# Neural-network predictions (not first-principles results)

ML-r2SCAN run on CoGa8Cu6 (space group P-3, no. 147) finished: absorptive part ε_2 of the interband dielectric function averaged from 800 to 2500 nm = 39.3
ML-r2SCAN run on Bi2Sb4Ge3Si (space group P-4m2) finished: absorptive part ε_2 of the interband dielectric function averaged from 800 to 2500 nm = 50.7
ML-r2SCAN run on Zn5Ga6Si (space group P1) finished: absorptive part ε_2 of the interband dielectric function averaged from 800 to 2500 nm = 72.3
ML-r2SCAN run on Y4Mg3Zr (space group P4/mmm) finished: absorptive part ε_2 of the interband dielectric function averaged from 800 to 2500 nm = 34.8
ML-r²SCAN+rVV10 run on Cu3Cd2Zn (space group R-3m, no. 166) finished: absorptive part ε_2 of the interband dielectric function averaged from 800 to 2500 nm = 31.1
ML-r2SCAN run on Nb2RuPtC (space group P4/mmm, no. 123) finished: absorptive part ε_2 of the interband dielectric function averaged from 800 to 2500 nm = 34.5
ML-r²SCAN+rVV10 run on Ce8SiP3Te3 (space group R-3m, no. 166) finished: absorptive part ε_2 of the interband dielectric function averaged from 800 to 2500 nm = 14.2
ML-r2SCAN run on CaInGe (space group P3m1, no. 156) finished: absorptive part ε_2 of the interband dielectric function averaged from 800 to 2500 nm = 8.7
ML-r2SCAN run on PdPt3Fe (space group Pnma, no. 62) finished: absorptive part ε_2 of the interband dielectric function averaged from 800 to 2500 nm = 65.8
ML-r2SCAN run on Ba4AlZn4Cu3Ge8 (space group P4/mbm, no. 127) finished: absorptive part ε_2 of the interband dielectric function averaged from 800 to 2500 nm = 23.9
ML-r2SCAN run on SbNi2Pt3 (space group P6/mmm, no. 191) finished: absorptive part ε_2 of the interband dielectric function averaged from 800 to 2500 nm = 54.2
ML-r2SCAN run on Ta2As (space group P-62m, no. 189) finished: absorptive part ε_2 of the interband dielectric function averaged from 800 to 2500 nm = 38.0